Estimated by a model fitted to DFT

[estimated HSE06] 4H-SiC, Ga atom occupying a Si site paired with a N_i interstitial (remark: shallow levels aren't counted): transition level above valence band (-1/-2) = 2.67 eV
[ML-r2SCAN] GaSb, N in interstitial configuration [+1], zinc-blende: diffusion barrier = 0.8 eV